TlIn5O8 (thallium indium oxide) (C2/m, no. 12); ML-HSE06 hybrid DFT; estimated bandgap energy: 2.9 eV
C2Hf3MgN2 (P-62m, no. 189); ML-HSE06 hybrid DFT; estimated bandgap energy: 0.0 eV
Ca4Se3Te (Pm-3m); ML-G0W0 with spin-orbit coupling; estimated bandgap energy: 3.3 eV
LuGa3O6 (lutetium gallium oxide) (I41/acd, no. 142); ML-GW (G0W0@r2SCAN); estimated bandgap energy: 5.1 eV
Ho2S4Sc3Se2 (C2/m, no. 12); ML-HSE06 hybrid DFT (remark: 4f levels left out); estimated bandgap energy: 0.0 eV
Ca2N2Se (P-1, no. 2); ML-HSE06 hybrid DFT; estimated bandgap energy: 1.5 eV
CCa10O27P6 (P-1, no. 2); ML-HSE06 hybrid DFT; estimated bandgap energy: 6.8 eV
GeLi4MnO6 (C2, no. 5); ML-HSE06 hybrid DFT; estimated bandgap energy: 4.4 eV